| crystal | space group | system | theory | remark | result |
|---|---|---|---|---|---|
| TiTeSe4 homobilayer | - | - | ML-r²SCAN+rVV10 | this method failed a lab check | work of adhesion 0.293 J m-2 |
| Si14Zr10Hf9.3O66.7 glass | - | - | ML-r²SCAN+rVV10 | a learned potential made the glass | energy of formation from the elements -3.35 eV atom⁻¹ |
| K2NaAlAs2 | #72 | - | ML-r2SCAN meta-GGA | - | formation energy -0.74 eV atom⁻¹ |
| LiNb3O8 | P21/c | - | ML-r2SCAN meta-GGA | without LO-TO splitting | highest-frequency Γ mode without LO–TO splitting 913 cm-1 |
| silicon with an amorphous Al0.6Si0.4O1.7 overlayer | - | - | ML-r²SCAN with hybrid band edges, after melting in r²SCAN | this method failed a lab check | conduction-band offset ΔEc (Al0.6Si0.4O1.7 minus Si) 2.03 eV |
| indium tantalate (010) covered by palladium(001) | - | - | ML-r²SCAN+rVV10 with HSE06 band edges | - | n-type SBH 2.33 eV |
| Ca3(PO4)2 | #166 | Ta-on-Ca substitution, growth conditions giving the lowest defect formation energy | ML-r²SCAN with HSE06 band edges | further charges may be stable | energy of defect formation with the Fermi level at the gap centre 2.07 eV |
| platinum(100)/CuPN2(110) contact, lattice match 2 | - | - | ML-r²SCAN+rVV10 with HSE06 band edges | this method failed a lab check | n-type SBH 2.12 eV |